At the ML-r2SCAN+rVV10 with HSE06 band edges level, a Cmcm BaCu<sub>4</sub>S<sub>3</sub>(011)/Pna2<sub>1</sub> beryllium silicon nitride (010) junction shows a band offset VBM(film) − VBM(substrate) of 2.20 eV.
At the ML-r2SCAN+rVV10 with HSE06 band edges level, a P2<sub>1</sub>/m yttrium sulfide (10-1)/P6<sub>3</sub>/mmc molybdenum diselenide (0001) junction shows a band offset VBM(film) − VBM(substrate) of -0.28 eV.
At the ML-r2SCAN+rVV10 with HSE06 band edges level, an Amm2 barium titanate (010)/Pca2<sub>1</sub> zirconia(100) junction shows a band offset VBM(film) − VBM(substrate) of 0.24 eV.
At the ML-r2SCAN+rVV10 with HSE06 band edges level, I-42d CaGeN2(101) on Cmce Bi2TeO6(110) shows a band offset VBM(film) − VBM(substrate) of 1.54 eV.
At the ML-r2SCAN+rVV10 with HSE06 band edges level, a Pn-3m SiC<sub>2</sub>N<sub>4</sub>(100)/Pna2<sub>1</sub> magnesium germanium nitride (010) junction shows a band offset VBM(film) − VBM(substrate) of -0.36 eV.
At the ML-r2SCAN+rVV10 with HSE06 band edges level, a F-43m zinc sulfide (110)/Pnma TaVO<sub>5</sub>(100) junction shows a band offset VBM(film) − VBM(substrate) of 2.51 eV.
According to ML-r2SCAN+rVV10 with HSE06 band edges, a R-3m RbErS<sub>2</sub>(0001)/I4/mmm KAgO(110) junction (remark: 4f levels left out) has a band offset VBM(film) − VBM(substrate) of 0.82 eV.
According to ML-r2SCAN+rVV10 with HSE06 band edges, P42/mnm MgH2(100) on P42/mnm FeGa3(001) has a band offset VBM(film) − VBM(substrate) of -2.71 eV.